Machine-learning estimates for real and hypothetical materials

crystal & symmetry & case & functional & migration barrier [eV] \\
\hline
LaWO$_{4}$ & C2/c & lanthanum vacancy migration, ion charge: 3, path: the easiest & ML-r²SCAN+U on a learned potential's paths & 2.3 \\
Ca7Cu2SiS10 & Pbcn & Ca migration by the interstitial mechanism, charge: 2, path: the easiest & ML-HSE06 on a learned potential's paths & 0.8 \\
CdHg$_{3}$Te$_{4}$ & P$\bar{4}$3m & mercury vacancy migration, ion charge: 2, path: the easiest & ML-HSE06 on a learned potential's paths & 1.0 \\
Ga3BN4 & I-42m & B migration by the interstitial mechanism, charge: 3, path: the easiest & ML-HSE06 on a learned potential's paths & 1.7 \\
La$_{2}$Ge$_{2}$Si & Cmcm & silicon vacancy migration, path: the easiest & ML-r²SCAN on a learned potential's paths & 1.2 \\
CrGa$_{3}$GeS$_{3}$ & P2$_{1}$/c & diffusion of interstitial chromium, ion charge: 1, path: the easiest & ML-HSE06 on a learned potential's paths & 1.1 \\
Sr$_{2}$NiZn$_{3}$ & Pmm2 & zinc vacancy migration, path: the easiest & ML-r²SCAN on a learned potential's paths & 0.7 \\
SrHgSn & P6$_{3}$mc & diffusion of interstitial strontium, path: the easiest & ML-r²SCAN on a learned potential's paths & 0.9 \\